Estimated by a model fitted to DFT

ML-hybrid DFT (HSE06) predicts that Cu_i-F_i in zinc-blende ZnS (remark: shallow levels aren't counted) has a transition level ε(0/+) measured down from the CBM of 2.68 eV. ML-hybrid DFT (HSE06) predicts that F_O-P_Hf in hafnium dioxide (HfO2) [Pca21] has a binding energy (energy cost of separating the pair) for F_O (q = +1) + P_Hf (q = -1) -> (F_O-P_Hf) (q = 0) of 0.62 eV. ML-predicted hybrid DFT (HSE06) gives Be_Ga-I_As in CuAu-I ordered GaInAs2 (long-range-ordered alloy) a binding energy (energy cost of separating the pair) for Be_Ga (q = -1) + I_As (q = +2) -> (Be_Ga-I_As) (q = +1) of 0.78 eV. surrogate DFT (r2SCAN) predicts that Si-vacancy-assisted migration of Si-site Lu in fluorite-type nickel disilicide has a migration barrier of 2.17 eV.